compound; symmetry; case; functional; valence band maximum below the vacuum level [eV]
BeGeP₂; No. 122; (110) slab; ML-r2SCAN+rVV10; 5.7